Neural-network predictions (not calculations).

amorphous Ga0.24Se0.25S0.51 by ML-HSE06 (remark: a learned potential made the glass) → estimated bandgap without tail states 2.11 eV